Estimated by a model fitted to DFT

{"compound": "cubic cesium chloride (100)/tetragonal silver gallium sulfide (101) interface", "method": "estimated r2SCAN+rVV10", "W_sep [J/m2]": 0.65}
{"compound": "P63/mmc Lu(0001) on Pbcn W2C(101)", "method": "estimated r2SCAN+rVV10", "W_sep [J/m2]": 4.58}